According to ML-DFT (r2SCAN), the (100) surface of Ni2SbIrO8 (Cmm2) has a WF of 6.8 eV. At the ML-DFT (r2SCAN) level, glassy Si0.62La0.29Zr0.09O1.349N0.337 (remark: a learned potential made the glass) shows a static relative permittivity εr of 12. According to ML-DFT (r2SCAN), SrBe3As2Br2 (C2/c) has an electron band mass of 0.5 m₀. According to ML-DFT (r2SCAN), SrAu4Al4 (I4/m) has a bulk modulus B of 90 GPa. At the ML-r2SCAN with HSE06 band edges level, a substitutional N impurity at the S site in Al2S3 (I4_1/amd) (remark: further charges may be stable) shows a charge-state transition level (0/-) referenced to the VBM of 0.4 eV. At the ML-DFT (r2SCAN) level, a substitutional Al impurity at the La site in LaAs (P6_3mc) (remark: further charges may be stable) shows a charge-state transition level (0/-) referenced to the VBM of 1.3 eV. According to ML-r2SCAN+rVV10, glassy (ZnO)0.647(Ga2O3)0.176(GeO2)0.176 (remark: a learned potential made the glass) has a tensile modulus of 91 GPa. At the ML-DFT (r2SCAN) level, a dilute Y solute in Au (Im-3m) shows a solution energy referenced to the solute's elemental chemical potential of -2.6 eV.